{"compound": "TlPdInF6", "space_group": "P312", "method": "ML-DFT (r2SCAN)", "m*_DOS (electrons) [mₑ]": 17.2}